{"compound": "NiV2Se4", "space_group": "C2/m", "method": "ML-r2SCAN", "ħω_p [eV]": 0.91}
{"compound": "Co2Ni3", "space_group": "#194", "method": "ML-r2SCAN", "ħω_p [eV]": 6.40}
{"compound": "BaPtAs2O5", "space_group": "#62", "method": "ML-r2SCAN", "static k value": 9.3}
{"compound": "a-Te0.64Sb0.18Se0.15Si0.03", "method": "an ML model of a learned potential", "mass density ρm [g/cm³]": 5.63}